Machine-learning estimates, not calculations

Task: estimate the estimated HSE06 result for the nearest-neighbour pair of a single N interstitial and substitutional Ag on the Si site in diamond cubic Si (Fd-3m).
Answer: binding energy of the pair in charge state 0 1.45 eV

Q: What does estimated HSE06 give for the Ag_La-Y_La pair in hexagonal La2O3 (remark: shallow levels aren't counted)?
A: The transition level above valence band (0/-2) is 1.27 eV.

Q: What does ML-HSE06 give for the nearest-neighbour pair of Fe occupying one Al site and the In_Al substitutional defect in w-AlN?
A: The pair binding energy (Fe_Al(0) + In_Al(0) → Fe_Al–In_Al(0)) is 0.01 eV.

Q: What does ML-estimated HSE06 give for a copper atom at an interstitial site beside a vacant titanium site in tetragonal SrTiO3 (I4/mcm)?
A: The binding energy (positive if they attract) (Fermi level at the host's own trapped hole's level) is 0.56 eV.

Q: What does ML-HSE06 give for C on N's site next to F on N's site in wurtzite GaN (P63mc)?
A: The binding energy with the Fermi level at mid-gap is 1.12 eV.

Q: What does ML-HSE06 give for the Cu-on-Ga substitution adjacent to Ge substituting for Ga in zinc-blende GaAs (F-43m)?
A: The equilibrium binding energy at the conduction band's bottom is 0.58 eV.

Task: estimate the ML-predicted r2SCAN result for the Sc interstitial in charge state +3 in YF3 (orthorhombic).
Answer: hopping barrier for long-range diffusion 1.93 eV

Task: estimate the surrogate HSE06 result for the nearest-neighbour configuration of the S_Sb substitutional defect and F on the Sb sublattice in zinc-blende GaSb (F-43m).
Answer: charge-conserving binding energy for F_Sb(-2) + S_Sb(+1) → F_Sb–S_Sb(-1) 0.87 eV

Q: What does ML-HSE06 give for Sn on Ge's site next to Zn on Ge's site in zinc-blende SiGe (F-43m) (an ordered alloy) (remark: shallow levels aren't counted)?
A: The location of ε(-1/-2) above the valence band edge is 0.15 eV.

Q: What does ML-r2SCAN give for C on O moving with a neighbouring V_O in the +2 charge state in GeO2 (α-quartz)?
A: The migration enthalpy is 2.82 eV.

Task: estimate the ML-estimated HSE06 result for a C atom occupying a Se site next to Si on the W site in bulk 2H-WSe2 (remark: shallow levels aren't counted).
Answer: transition level above valence band (0/-1) 0.3 eV

Task: estimate the ML-estimated HSE06 result for a Cl_i interstitial beside a Li_Si substitution in zircon, ZrSiO4.
Answer: binding energy (positive if they attract) (Li_Si(-2) + Cl_i(+1) → Li_Si–Cl_i(-1)) 2.7 eV

Q: What does ML-estimated HSE06 give for a nearest-neighbor pair of phosphorus substituting for aluminum and copper in place of one aluminum atom in θ-Al2O3 (remark: shallow levels aren't counted)?
A: The charge transition level (0/-2) below the conduction band minimum is 1.25 eV.

Task: estimate the ML-predicted HSE06 result for a nearest-neighbor pair of a Na_i interstitial and substitutional sulfur on the phosphorus sublattice in zinc-blende InP.
Answer: neutral binding energy -0.36 eV

Q: What does ML-predicted HSE06 give for substitutional P on the O site and a vacant O site side by side in bixbyite In2O3?
A: The pair binding energy (P_O(+1) + v_O(+2) → P_O–v_O(+3)) is 0.08 eV.

Q: What does surrogate HSE06 give for C at a site normally held by O and Re on the Hf sublattice on neighbouring sites in monoclinic HfO2?
A: The binding energy of the complex formed via C_O(-1) + Re_Hf(+1) → C_O–Re_Hf(0) is 2.3 eV.